This document contains no calculations or measurements, only machine-learned estimates of what each named method would give. Some random noise has been added.

The surrogate r2SCAN value of the segregation energy for Al on the Si sublattice at the amorphous Dy0.6Hf0.4O1.7/SiGe3(001) interface (remark: an idealized interface; a learned potential made the glass) is about 0.19 eV.
Here the interface segregation energy for the Ti interstitial at the interface of Ge(001) with an overlayer of RhGe (remark: an idealized interface) is given by surrogate r2SCAN as -2.9 eV.
Question: For the Zn interstitial where PtSn4 (relaxed from COD 1522862) meets Si(110) (remark: an idealized interface), what is the segregation energy (final minus initial energy as the dopant leaves the semiconductor interior for the best interface site) in surrogate r2SCAN? Answer: -1.8 eV.
In surrogate r2SCAN, the segregation energy associated with a single Na interstitial at an interface site in the Ca5Ge3 (relaxed from COD 1525750)/Si(110) stack (remark: an idealized interface) is -0.7 eV.
At the surrogate r2SCAN level, the segregation energy for an interface between YRh5 and Si(110) containing S at an interstitial site (remark: an idealized interface) is about -2.30 eV.
We consider the NbPt2/Si(111) heterointerface hosting Se occupying one Si site (remark: an idealized interface), for which the surrogate r2SCAN solute segregation energy (energy with the dopant at its preferred interface site less that with it in the semiconductor) is -1.7 eV.
As for the Nb interstitial at the plane of contact between Y3Au2 and SiGe(001) (remark: an idealized interface), the interface segregation energy (referenced to the dopant inside the semiconductor, negative if the best interface site attracts it) with surrogate r2SCAN comes out at -1.80 eV.
With the surrogate r2SCAN functional, the segregation energy (final minus initial energy as the dopant leaves the semiconductor interior for the best interface site) for the Ir/SiGe(110) heterointerface hosting Cu at an interstitial site (remark: an idealized interface) works out to -2.5 eV.
The surrogate r2SCAN functional places the segregation energy (minimum dopant energy over interface sites minus its energy within the semiconductor) for Ni at an interstitial site located at the Si(001)/amorphous Zr0.6Tm0.4O1.54N0.17 boundary (remark: an idealized interface; a learned potential made the glass) at -1.7 eV.
The entry for an interface between W and SiGe(001) containing interstitial Hf (remark: an idealized interface) records the surrogate r2SCAN interfacial segregation energy as -3.3 eV.
At the surrogate r2SCAN level, the bulk-to-interface transfer energy (dopant energy at the best interface site minus that in the semiconductor) for the TiCr2/Si(111) heterointerface hosting substitutional Be on the Si site (remark: an idealized interface) is -1.7 eV.
The predicted interface segregation energy for Zr at an interstitial site located at the Si(110)/AuSn boundary (remark: an idealized interface), using surrogate r2SCAN, is -2.4 eV.
Applied to interstitial Zn sitting between the ZrVSi (relaxed from COD 9008332) film and the Si(001) surface (remark: an idealized interface), surrogate r2SCAN gives the minimum segregation energy (interface minus semiconductor interior, at the most favourable site) as -0.4 eV.
The segregation energy (final minus initial energy as the dopant leaves the semiconductor interior for the best interface site) that surrogate r2SCAN assigns to the F interstitial at the Si(110) face beneath a layer of Nb (remark: an idealized interface) is -1.7 eV.
For an interstitial Cu atom at the Si(111) face beneath a layer of Sc5Si3 (remark: an idealized interface), surrogate r2SCAN gives the interface segregation energy as -1.49 eV.
The surrogate r2SCAN number for the energy of segregation (dopant at the optimal interface site minus dopant in the semiconductor) of a single Co interstitial at the plane of contact between Zr and Si(111) (remark: an idealized interface) is about -2.07 eV.
As for an interstitial Ta atom at an interface site in the amorphous Al2Ti2O7/Si(001) stack (remark: an idealized interface; a learned potential made the glass), the segregation energy (energy change on moving the dopant from inside the semiconductor to its most stable interface site) with surrogate r2SCAN comes out at -0.03 eV.
